These calculated values have been blurred a little, so none is exact

hexagonal La$_2$O$_3$, Hf substituting for La adjacent to N substituting for O by approximate HSE -> (3+/0) level relative to the valence band maximum 2.36 eV
beta-Ga$_2$O$_3$, C substituting for O adjacent to In substituting for Ga by approximate HSE -> pairing energy (C$_{O}^{0}$ + In$_{Ga}^{0}$ → (C$_{O}$–In$_{Ga}$)$^{0}$, positive if bound) -0.6 eV
wurtzite AlN (space group P63mc), Zr on Al's site next to a vacancy of Al by approximate HSE -> (+/0) level relative to the valence band maximum 1.08 eV
c-Si, B at a substitutional site adjacent to interstitial C by approximate HSE -> (0/-) level relative to the valence band maximum 1.06 eV
orthorhombic HfO$_2$ (space group Pca2$_1$), Mg substituting for Hf adjacent to Ta substituting for Hf by approximate HSE (remark: the host may rearrange around Mg_Hf–Ta_Hf(+1); the host may rearrange around Mg_Hf(0)) -> pairing energy (Mg$_{Hf}^{0}$ + Ta$_{Hf}^{+}$ → (Mg$_{Hf}$–Ta$_{Hf}$)$^{+}$, positive if bound) 0.4 eV
cubic BN (space group F$\bar{4}$3m), C substituting for N adjacent to C substituting for N by approximate HSE -> (+/0) level relative to the valence band maximum 0.11 eV
rutile SnO$_2$ (space group P4$_2$/mnm), Sn-vacancy-assisted migration of Sn-site W, q=-2 by approximate r²SCAN -> migration energy along [0 0 1] 3.75 eV
4H-SiC, O substituting for C adjacent to Ti substituting for Si by approximate HSE -> (2+/+) level relative to the valence band maximum 1.02 eV